The following values are all machine-learning estimates of the named functional's results, rather than calculations or measurements. Some random noise has been added.

Note on the vacancy-dopant cluster S2V in α-Ge after capturing the Cl_i defect: interstitial trapping energy (energy before capture minus energy after, neutral charge states throughout) with estimated DFT-HSE06 is 2.9 eV.
In the estimated DFT-HSE06 description of the arsenic-zirconium pair (As_Ge–Zr_i) in zincblende Si0.5Ge0.5 (F-43m, no. 216, an ordered alloy), the binding energy Eb (neutral pair from neutral constituents, energy cost of separating the pair) is about 0.2 eV.
We consider germanium containing an interstitial Cu atom attached to a monovacancy with one Zn substituted in its first shell, for which the estimated DFT-HSE06 neutral-interstitial binding energy is 3.4 eV.
Question: For a B–H defect pair (B_{i}–H_{i}) in zinc-blende Si0.5Ge0.5 (F-43m, chemically ordered alloy), what is the E_bind (neutral defects, > 0 is attractive) in estimated DFT-HSE06? Answer: 2.4 eV.
Applied to Nb on Si's site next to interstitial C in zinc-blende SiGe (F-43m, an ordered alloy), estimated DFT-HSE06 gives the binding energy E_b (neutral defects, > 0 is attractive) as 2.7 eV.
The estimated DFT-HSE06 data give the binding energy (positive if they attract) (between neutral defects) for a pair made of N at an interstitial site and Co on a lattice site in germanium as about 1.6 eV.
For the Mo_i defect bound to the vacancy-centred ZnV cluster in α-germanium, we find the estimated DFT-HSE06 interstitial trapping energy (energy before capture minus energy after, neutral charge states throughout) to be 2.5 eV.
Based on estimated DFT-HSE06, the pair binding energy (neutral defects, energy released on pairing) for a defect pair of interstitial copper and a boron substitutional in Ge is estimated at 1.2 eV.
Estimated DFT-HSE06 predicts the association energy (neutral pair from neutral constituents, > 0 is attractive) for the As_Si–S_i center in Si to be 0.7 eV.
We consider the Pd_Ge–Sc_Ge complex in zinc-blende SiGe (alloy with ordered site occupancy), for which the estimated DFT-HSE06 pair binding energy (energy cost of separating the pair) for neutral pair from neutral constituents is 0.87 eV.
Within estimated DFT-HSE06, the association energy (neutral pair from neutral constituents, positive = bound) for the Ba–Ru complex (Ba$_{\mathrm{Ge}}$–Ru$_{\mathrm{i}}$) in α-germanium comes to about 2.43 eV.
Using estimated DFT-HSE06, we find that the interstitial binding energy (relative to the existing neutral cluster and a distant neutral interstitial, positive if bound) for one C atom in an interstitial position added to the vacancy-centred GaV cluster in Si is 5.8 eV.
